Learned estimates of DFT results for materials that may not exist.

Within an ML model of the study of adsorption in HSE06 (starting from r2SCAN's structures), the (010) surface of Ti2GaGeC [P21/m] is found to have an adsorption energy of F by HSE06 of -1.3 eV. The (221) face of Mn4Co8Sn9Sb3 [Cmmm] was studied in ML-RPBE, where its adsorption energy of N by RPBE equals -0.1 eV. Within ML-RPBE, the (112) face of Ba2ZnAg7MoW2 [P-4m2] is found to have an adsorption energy of OH by RPBE of -1.2 eV. Within ML-RPBE, the (011) face of Ce3Tl5Cr2Ga4 [Fddd] is found to have an adsorption energy of O by RPBE of -1.6 eV. Within an ML model of the study of adsorption in HSE06+D4 (starting from r2SCAN's structures), the (010) surface of Ru5Si2B [Cm] is found to have an adsorption energy of O by HSE06+D4 of -0.7 eV. The (113) face of CuV2O6 [P-1] was studied in an ML model of the study of adsorption in HSE06 (starting from r2SCAN's structures), where its adsorption energy of CO by HSE06 equals -0.2 eV. The (114) face of Mn5As2Se [I4/mmm] was studied in an ML model of the study of adsorption in HSE06 (starting from r2SCAN's structures), where its adsorption energy of H by HSE06 equals -0.3 eV. The (100) face of Fe3Co4Ga [P4/mmm] was studied in ML-RPBE, where its adsorption energy of H by RPBE equals -0.6 eV. The (001) face of In7GaAl8As16 [P-4] was studied in ML-RPBE, where its adsorption energy of H by RPBE equals 0.4 eV. Within an ML model of the study of adsorption in HSE06 (starting from r2SCAN+rVV10's structures), the (019) face of SiAsS [Immm] is found to have an adsorption energy of H by HSE06 of 0.6 eV. The (100) face of ordered GaAs0.75P0.25 [P-43m] was studied in ML-RPBE, where its adsorption energy of CO by RPBE equals -0.1 eV. The (001) face of SnTb2Se4 [P2/m] was studied in ML-RPBE, where its adsorption energy of H by RPBE equals 1.3 eV. Within an ML model of the study of adsorption in HSE06+D4 (starting from r2SCAN's structures), the (110) face of Ca2LaB18 [P4/mmm] is found to have an adsorption energy of O by HSE06+D4 of -2.2 eV. Within ML-RPBE, the (111) face of Zn2CdAsAu4 [Fm-3m] is found to have an adsorption energy of O by RPBE of 1.3 eV. Within ML-RPBE, the (10-1) surface of Sr2NpIrO6 [C2/m] is found to have an adsorption energy of OOH by RPBE of 2.9 eV. The (101) face of LiMg2AgAs2 [I-42d] was studied in an ML model of the study of adsorption in HSE06+D4 (starting from r2SCAN's structures), where its adsorption energy of S by HSE06+D4 equals -0.7 eV.